These calculated values have been blurred a little, so none is exact

crystal & space group & system & method & remark & result \\
\hline
α-quartz SiO$_{2}$ & P3$_{2}$21, no. 154 & defect pair of a Si-site vacancy and Zr substituting for Si & approximate HSE06 & Zr_Si–v_Si(-4) can rearrange into a lower defect; Zr_Si–v_Si(-4) has rearranged away from the named sites; Zr_Si–v_Si(-4) may not be converged; Zr_Si–v_Si can rearrange into a lower defect; v_Si(-4) may not be converged & binding energy for Zr$_\text{Si}^{0}$ + V$_\text{Si}^{4-}$ → (Zr$_\text{Si}$-V$_\text{Si}$)$^{4-}$ (> 0 is attractive) 1.24 eV \\
monoclinic ZrO$_{2}$ & - & defect pair of Y substituting for Zr and Mg substituting for Zr & approximate HSE06 & the host may rearrange around Mg_Zr–Y_Zr(+2); the host may rearrange around Mg_Zr(+2); the host may rearrange around Y_Zr(+1) & binding energy for Fermi level at the host's own trapped hole's level (> 0 is attractive) 0.65 eV \\
alpha-Al$_{2}$O$_{3}$ & - & defect pair of Hf substituting for Al and C substituting for Al & approximate HSE06 & C_Al–Hf_Al(-2) has rearranged away from the named sites; the host may rearrange around C_Al(-3) & binding energy for C$_\text{Al}^{3-}$ + Hf$_\text{Al}^{1+}$ → (C$_\text{Al}$-Hf$_\text{Al}$)$^{2-}$ (> 0 is attractive) 2.51 eV \\
ferroelectric orthorhombic HfO$_{2}$ & - & defect pair of Sc substituting for Hf and Mg substituting for Hf & approximate HSE06 & the host may rearrange around Mg_Hf–Sc_Hf(+1); the host may rearrange around Mg_Hf(+1) & binding energy for Mg$_\text{Hf}^{1+}$ + Sc$_\text{Hf}^{0}$ → (Mg$_\text{Hf}$-Sc$_\text{Hf}$)$^{1+}$ (> 0 is attractive) 0.52 eV \\